film of orthorhombic AlInN₂(010) [wurtzite (10-10)] on trigonal GeO₂(101̄0) / ML-r2SCAN+rVV10 with HSE06 band edges / valence band offset ΔEv (positive if lower in GeO₂): 2.2 eV
Au4 B2 Ba1 O12 Sr2 (C2/m) / ML-r2SCAN+rVV10 / rigidity modulus: 31 GPa
In3 Mo12 O24 Sc1 (P4/mmm) / ML-HSE06 / estimated energy band gap: 1.1 eV
a-Si₀.₄₃Mg₀.₃₂Y₀.₁₆B₀.₀₉O₁.₁₇N₀.₂₅₇ / ML-r2SCAN+rVV10 (remark: a learned potential made the glass) / modulus of elasticity in tension: 108 GPa
amorphous 59.8HfO₂-14.9Ta₂O₅-25.3SiO₂ (mol%) / ML-r2SCAN+rVV10 (remark: a learned potential made the glass) / mass per unit volume: 7.3 g/cm^3
Mg(0001) on Ga2O3(010) (β-gallia structure) / ML-r2SCAN+rVV10 (remark: this method failed a lab check) / work of separation W_sep: 2.4 J/m2
Ce3 Np1 S8 Tl4 (112̄0) (R3̄m) / ML-r2SCAN+rVV10 / ionization potential: 3.7 eV
F1 H1 Mg9 O9 (Pm) / ML-HSE06+D3 / estimated energy band gap: 6.0 eV
Bi1 Zn1 Zr6 (Pm3̄) / ML-PBEsol / bulk modulus: 106 GPa
Co₄₄Hf₂₆P₃₀ amorphous alloy / ML-r2SCAN (remark: a learned potential made the glass) / mass per unit volume: 10.0 g/cm^3
B2 Dy1 Ni2 (C2/c) / ML-PBEsol / electrical resistivity at 300 K: 41 uOhm cm
Hf2 N2 O1 (P2₁/c) / ML-HSE06 / estimated energy band gap: 3.2 eV
CsNaSn2Cl6 (P212121) / ML-HSE06 / estimated energy band gap: 3.9 eV
Ti4Fe5AgO13 (Pnnm) / ML-r2SCAN+U (remark: without LO-TO splitting) / maximum zone-center phonon frequency (no LO-TO splitting): 732 cm^-1
B4 Cr1 Sr1 (1 1 1) (Pbam), from the bulk band edges / ML-HSE06 / ionization potential: 3.7 eV
film of rhombohedral Ca₂PI(0001) on cubic InP(110) / ML-r2SCAN+rVV10 with HSE06 band edges / valence band offset ΔEv (positive if lower in InP): -0.2 eV